compound; method; remark; result
amorphous Zr74Nb26 oxide; ML-r2SCAN; a learned potential made the glass; static relative permittivity 24.1
InAsP (P fraction 0.375)/ZnSSe (Se fraction 0.75) heterojunction, strained to GaAs (001); ML-HSE06 + SOC; this method failed a lab check; conduction band discontinuity ΔE_c (positive if higher in ZnS₀.₂₅Se₀.₇₅) 0.64 eV